Surrogate-model predictions

compound, method, remark, ideal work of separation [J/m^2]
Ca (111)/SnO2 (110) (rutile type) interface, ML-predicted r²SCAN+rVV10, this method failed a lab check: a work of adhesion's change between two substrates, 3.2
orthorhombic YSi (001)/hexagonal Co (0001) interface, ML-predicted r²SCAN+rVV10, -, 2.8
cubic Nb3Pt (111)/body-centered cubic V (111) interface, ML-predicted r²SCAN+rVV10, -, 5.5
hexagonal WN (10-10)/orthorhombic BaCl2 (001) interface, ML-predicted r²SCAN+rVV10, this method failed a lab check: work of separation, 0.3
tetragonal TiAl3 (001)/Mn5Si3-type Ti5Si3 (0001) interface, ML-predicted r²SCAN+rVV10, -, 3.3
orthorhombic SrGd2O4 (001)/trigonal MgI2 (0001) interface, ML-predicted r²SCAN+rVV10, -, 0.2
Fm-3m SrSe(100) on P-3m1 Mg3Sb2(10-11), ML-predicted r²SCAN+rVV10, -, 0.7
W (110)/TaN (10−11) (ε-TaN structure) interface, ML-predicted r²SCAN+rVV10, "this method has passed no lab check, and failed one on pairs that react", 4.3
Pm-3m VIr3(110) on Pbcn BiVO4(010), ML-predicted r²SCAN+rVV10, this method failed a lab check: work of separation, 1.9
cubic Co2MnSi (110)/hexagonal WC (10-10) interface, ML-predicted r²SCAN+rVV10, -, 4.3
P213 CoSi(100) on P-3m1 Ta2C(0001), ML-predicted r²SCAN+rVV10, -, 4.8
tetragonal Nb5Ge3 (110)/zinc-blende AgI (110) interface, ML-predicted r²SCAN+rVV10, this method failed a lab check: work of separation, 1.7